Properties predicted by machine learning for real and hypothetical materials (not first-principles results).

Crystal  Space group  Case  Method  Remark  Ionisation energy [eV]
Y3GaO6(021) surface  Cmmm  -  ML-PBEsol  -  5.8
BiInV2O8(100) surface  P2/c  -  ML-r²SCAN  -  6.8
K3Sb(100) surface  Fm-3m  -  ML-r²SCAN  -  1.9
Mg2Sb2Te2Se2S(0001) surface  P-3m1  -  ML-r2SCAN+rVV10  -  5.2
GeO2(100) surface  I-42d  -  ML-r²SCAN  -  8.5
Dy3InS6(010) surface  Cmc21  -  ML-r²SCAN  4f levels left out  6.3
Bi2NiO4  P-1  (001) surface  ML-r2SCAN+U+rVV10  -  4.9
In4GeSb2Se(102) surface  I-42m  -  ML-r2SCAN+rVV10  -  4.9
Gd2Po4O11(010) surface  C2/c  -  ML-r2SCAN+rVV10  -  5.6
Rb3Y2NpSe6(10-1) surface  P-1  -  ML-r2SCAN+rVV10  -  3.2
Sr3Tc2O8(01-15) surface  R-3m  -  ML-r²SCAN  -  4.2
Mn4SiO7  P63  (10-10) surface  ML-r²SCAN  -  5.0
Zn2PtSn2O8  C2/m  (31-1) surface  ML-r²SCAN  -  6.5
TlBiGe2O6(032) surface  P-1  -  ML-r²SCAN  -  6.2
Li2PbI4(010) surface  Cmmm  -  ML-r2SCAN+rVV10  -  6.3
Lu3InSe6(110) surface  Cmc21  -  ML-r2SCAN+rVV10  -  5.8
Ni3In2(SeO3)6·2H2O(001) surface  P-1  -  ML-r2SCAN+U+rVV10  -  6.3
AgSbTe2S3  P4/nbm  (112) surface  ML-r²SCAN  -  5.1
Ba3Ga3N5(010) surface  C2/c  -  ML-r²SCAN  -  2.2
BiAlSe3(010) surface  Pmc21  -  ML-r²SCAN  -  6.0
BaB4O7(010) surface  Pmn21  -  ML-r²SCAN  -  6.1
MnInAlSe4(121) surface  I-4  -  ML-r²SCAN  -  5.9
MnHgInTe3  C2221  (010) surface  ML-r²SCAN  -  5.2
SrBeO2(01-12) surface  R-3c  -  ML-r²SCAN  -  4.3